Approximate values: calculated results with some random noise added.

If approximate PBE0 is used for the Hf-La pair (Hf_Al–La_Al) in α-Al₂O₃ (remark: some electrons of Hf_Al–La_Al(-2) may be the host's own; the host may rearrange around Hf_Al–La_Al(-2)), the resulting ε(−1/−2) − Ev is about 8.38 eV.
The approximate hybrid DFT (HSE06) ε(+3/+1) − Ev for the La-N pair (La_Zr–N_O) in monoclinic ZrO₂ (#14) is about 1.77 eV.
For the Be-Fe pair (Be_Ga–Fe_Ga) in hexagonal GaN, we find the approximate DFT (r2SCAN) ε(−1/−2) − Ev to be 3.11 eV.
Going by approximate DFT (r2SCAN), the ε(0/−1) − Ev for C on O's site next to Hf on Al's site in alpha-Al2O3 (R-3c) should be 3.81 eV.
As for Au on Si's site in diamond cubic Si (Fd-3m), the ε(0/−1) − Ev with approximate hybrid DFT (HSE06) comes out at about 0.81 eV.
The approximate hybrid DFT (HSE06) prediction for the ε(+1/0) − Ev of the Ca-Lu pair (Ca_Hf–Lu_Hf) in monoclinic HfO₂ (remark: the host may rearrange around Ca_Hf–Lu_Hf(+1); the host may rearrange around Ca_Hf–Lu_Hf(0)) is 0.29 eV.
For Al substituting for Ti (Al_Ti) in anatase TiO₂ (remark: the host may rearrange around Al_Ti(+1)), approximate hybrid DFT (HSE06) gives the ε(+1/0) − Ev as 0.7 eV.
Within the approximate hybrid DFT (HSE06) approximation, the ε(−2/−3) − Ev for the B-Zn pair (B_Si–Zn_Si) in diamond cubic Si (#227) (remark: at or just beyond a band edge in HSE06) takes the value about 0.6 eV.
The ε(0/−2) − Ev for the Al-La pair (Al_Hf–La_Hf) in monoclinic ordered Hf₀.₅Zr₀.₅O₂ (#7, long-range-ordered alloy) (remark: the host may rearrange around Al_Hf–La_Hf(0)), according to approximate DFT (r2SCAN), is 0.7 eV.
What does approximate hybrid DFT (HSE06) give for the ε(+3/+2) − Ev of the Ge-Si pair (Ge_Si–Si_N) in β-Si₃N₄ (remark: Ge_Si–Si_N can rearrange into a lower defect)? about 1.9 eV.
For the ε(+1/0) − Ev of the Ca-vacancy pair (Ca_La–Vac_Al) in rhombohedral LaAlO₃ (#167) (remark: the host may rearrange around Ca_La–v_Al(+1); a lower state of Ca_La–v_Al(+1) may be missing; the host may rearrange around Ca_La–v_Al(0)), approximate hybrid DFT (HSE06) yields about 0.50 eV.
The table lists the approximate hybrid DFT (HSE06) ε(−2/−3) − Ev for the B-Zn pair (B_Si–Zn_Si) in Si-I (remark: at or just beyond a band edge in HSE06) as 1.10 eV.
